Machine-learning estimates, not calculations

ML-estimated HSE06 gives the H–Mn complex (H_i–Mn_i) in h-boron nitride [No. 194] an association energy (isolated defects minus complex) for (H_i-Mn_i)^1+ formed from H_i^0 + Mn_i^1+ of 3.32 eV. ML-estimated HSE06 predicts that Be on Ga's site next to interstitial Mn in β-Ga2O3 [C2/m] has an association energy (isolated defects minus complex) for EF = Ev + Eg/2 of 1.64 eV. ML-estimated HSE06 gives Bi on C's site next to Ge on Si's site in 4H-SiC [P63mc] an association energy (isolated defects minus complex) for (Bi_C-Ge_Si)^1+ formed from Bi_C^1+ + Ge_Si^0 of -0.07 eV. ML-estimated HSE06 predicts that the Pd–Si complex (Pd_Si–Si_i) in silicon has an association energy (isolated defects minus complex) for n-type limit, EF = Ec of 2.32 eV. ML-estimated HSE06 predicts that the Fe–Ge complex (FeZr–GeZr) in monoclinic zirconia [No. 14] has an association energy (isolated defects minus complex) for neutral defects of 0.23 eV. ML-HSE06 gives the I–Si complex (IF–SiCa) in calcium fluoride [No. 225] an association energy (isolated defects minus complex) for (I_F-Si_Ca)^5+ formed from I_F^3+ + Si_Ca^2+ of -0.05 eV. ML-estimated HSE06 gives Ca on Al's site next to interstitial N in wurtzite AlN [P63mc] an association energy (isolated defects minus complex) for (Ca_Al-N_i)^4- formed from Ca_Al^1- + N_i^3- of -0.8 eV. ML-estimated HSE06 gives Cl on C's site next to Ge on C's site in C [Fd-3m] an association energy (isolated defects minus complex) for neutral defects of 0.55 eV. ML-HSE06 predicts that Ge on Zr's site next to Y on Zr's site in HfZrO4 [Pc] (an ordered alloy) has an association energy (isolated defects minus complex) for (Ge_Zr-Y_Zr)^1- formed from Ge_Zr^0 + Y_Zr^1- of 0.19 eV. ML-estimated HSE06 gives the Te–Mn complex (Te_As–Mn_i) in gallium arsenide an association energy (isolated defects minus complex) for n-type limit, EF = Ec of 0.08 eV. ML-predicted HSE06 predicts that the Al–P complex (AlTi–PTi) in anatase titanium dioxide [No. 141] has an association energy (isolated defects minus complex) for (Al_Ti-P_Ti)^0 formed from Al_Ti^1- + P_Ti^1+ of 0.33 eV. ML-predicted HSE06 gives As on O's site next to interstitial N in InGaZnO4 [P2/m] (an ordered alloy) an association energy (isolated defects minus complex) for (As_O-N_i)^2+ formed from As_O^1+ + N_i^1+ of 1.25 eV. ML-HSE06 predicts that W on Hf's site next to interstitial K in monoclinic HfO2 [P21/c] has an association energy (isolated defects minus complex) for (W_Hf-K_i)^0 formed from W_Hf^1- + K_i^1+ of 0.58 eV. ML-estimated HSE06 predicts that K on Si's site next to Mn on Zr's site in ZrSiO4 [I41/amd] has an association energy (isolated defects minus complex) for (K_Si-Mn_Zr)^2- formed from K_Si^2- + Mn_Zr^0 of 1.33 eV. ML-estimated HSE06 predicts that the Au–Li complex (Au_Si–Li_i) in zinc-blende SiGe (ordered alloy) has an association energy (isolated defects minus complex) for (Au_Si-Li_i)^0 formed from Au_Si^1- + Li_i^1+ of 0.66 eV. ML-HSE06 predicts that the O–Si complex (OSe–SiW) in 2H-tungsten diselenide has an association energy (isolated defects minus complex) for (O_Se-Si_W)^2- formed from O_Se^0 + Si_W^2- of 0.21 eV. surrogate HSE06 predicts that the S–vacancy complex (SO–VIn) in bixbyite indium oxide [No. 206] has an association energy (isolated defects minus complex) for neutral defects of 3.33 eV. ML-predicted HSE06 gives the As–Mo complex (AsN–MoGa) in gallium nitride an association energy (isolated defects minus complex) for (As_N-Mo_Ga)^2+ formed from As_N^0 + Mo_Ga^2+ of 0.48 eV. ML-estimated HSE06 predicts that the Ga–Cl complex (Ga_Sn–Cl_i) in alpha-tin monoxide [No. 129] has an association energy (isolated defects minus complex) for neutral defects of 1.13 eV. ML-predicted HSE06 gives the C–Te complex (CO–TeO) in zinc oxide an association energy (isolated defects minus complex) for (C_O-Te_O)^4+ formed from C_O^4+ + Te_O^0 of 1.16 eV. ML-predicted HSE06 gives Re on Si's site next to a vacancy of Si in alpha-quartz SiO2 [P3221] an association energy (isolated defects minus complex) for (Re_Si-V_Si)^1+ formed from Re_Si^1+ + V_Si^0 of 2.42 eV. ML-predicted HSE06 gives the Be–Sc complex (BeZn–ScZn) in zinc-blende ZnS [No. 216] an association energy (isolated defects minus complex) for neutral defects of 0.19 eV. estimated HSE06 predicts that the Ga–Si complex (Ga_N–Si_i) in beta-silicon nitride has an association energy (isolated defects minus complex) for neutral defects of 3.06 eV. ML-estimated HSE06 gives the Ge–Y complex (GeSi–YSi) in disilicon dinitride oxide [No. 36] an association energy (isolated defects minus complex) for (Ge_Si-Y_Si)^3- formed from Ge_Si^2- + Y_Si^1- of -0.83 eV.